At the ML-r2SCAN with HSE06's shift level, amorphous In54Ga21Zn15B10 oxide (remark: a learned potential made the glass; this method failed a lab check) shows an estimated optical band gap E_g from the Tauc plot of 2.44 eV.
At the ML-r2SCAN with HSE06's shift level, amorphous Si-Sr-Al-O-N (cation ratio Si:Sr:Al = 64:25:11, N/(N+O) = 0.15) (remark: a learned potential made the glass; this method failed a lab check) shows an estimated optical band gap E_g from the Tauc plot of 5.65 eV.
According to ML-r2SCAN with HSE06's shift, Al–Sn–B glass (49 at.% Al, 12 at.% Sn and 39 at.% B) (remark: a learned potential made the glass; this method failed a lab check) has an estimated optical band gap E_g from the Tauc plot of 1.95 eV.
According to ML-r2SCAN with HSE06's shift, amorphous Ge–Te–S (24 at.% Ge, 46 at.% Te and 30 at.% S) (remark: a learned potential made the glass; this method failed a lab check) has an estimated optical band gap E_g from the Tauc plot of 0.86 eV.
According to ML-r2SCAN with HSE06's shift, amorphous Mg-B-O-N (cation ratio Mg:B = 67:33, N/(N+O) = 0.5) (remark: a learned potential made the glass; this method failed a lab check) has an estimated optical band gap E_g from the Tauc plot of 3.93 eV.
According to ML-r2SCAN with HSE06's shift, amorphous SiHfTaOx (Si:Hf:Ta = 47:42:11) (remark: a learned potential made the glass; this method failed a lab check) has an estimated optical band gap E_g from the Tauc plot of 5.42 eV.
At the ML-r2SCAN with HSE06's shift level, amorphous ZrTaTiNbOx (Zr:Ta:Ti:Nb = 61:17:12:10) (remark: a learned potential made the glass; this method failed a lab check) shows an estimated optical band gap E_g from the Tauc plot of 4.42 eV.
At the ML-r2SCAN with HSE06's shift level, amorphous Ge–Se–S (51 at.% Ge, 27 at.% Se and 22 at.% S) (remark: a learned potential made the glass; this method failed a lab check) shows an estimated optical band gap E_g from the Tauc plot of 0.85 eV.
At the ML-r2SCAN with HSE06's shift level, amorphous Al68N27Ga5 oxynitride with 5% N (remark: a learned potential made the glass; this method failed a lab check) shows an estimated optical band gap E_g from the Tauc plot of 4.52 eV.
According to ML-r2SCAN with HSE06's shift, amorphous Ge23Si7Te39Se31 (remark: a learned potential made the glass; this method failed a lab check) has an estimated optical band gap E_g from the Tauc plot of 0.87 eV.
At the ML-r2SCAN with HSE06's shift level, amorphous Ni20Te54S26 (remark: a learned potential made the glass; this method failed a lab check) shows an estimated optical band gap E_g from the Tauc plot of 0.86 eV.
At the ML-r2SCAN with HSE06's shift level, amorphous As–Te–Se (46 at.% As, 34 at.% Te and 20 at.% Se) (remark: a learned potential made the glass; this method failed a lab check) shows an estimated optical band gap E_g from the Tauc plot of 0.90 eV.
According to ML-r2SCAN with HSE06's shift, amorphous Te78Al16La6 oxide (remark: a learned potential made the glass; this method failed a lab check) has an estimated optical band gap E_g from the Tauc plot of 3.70 eV.
At the ML-r2SCAN with HSE06's shift level, amorphous Al73Te27 oxide (remark: a learned potential made the glass; this method failed a lab check) shows an estimated optical band gap E_g from the Tauc plot of 4.16 eV.
According to ML-r2SCAN with HSE06's shift, amorphous AlTaKNbOx (Al:Ta:K:Nb = 35:26:22:17) (remark: a learned potential made the glass; this method failed a lab check) has an estimated optical band gap E_g from the Tauc plot of 4.70 eV.
At the ML-r2SCAN with HSE06's shift level, amorphous silicon hafnium zirconium oxide (Hf/(Si+Hf+Zr) = 0.24, Zr/(Si+Hf+Zr) = 0.13) (remark: a learned potential made the glass; this method failed a lab check) shows an estimated optical band gap E_g from the Tauc plot of 5.89 eV.